Rough figures, taken from calculations and perturbed at random

Crystal	Case	Method	Remark	Result
hexagonal lanthanum(III) oxide	S–vacancy pair moving on the O sublattice, net charge 0	approximate DFT (r2SCAN)	At the highest saddle the closed shell isn't the lowest electronic state; In r2SCAN a state with 2 unpaired electrons is lower at the lowest form or the saddle, and no path was calculated in it	(0 0 1) in-plane migration barrier 2.99 eV
bixbyite scandium(III) oxide	Ga–vacancy pair moving on the Sc sublattice, triply negative	approximate DFT (r2SCAN)	-	3D migration barrier 2.53 eV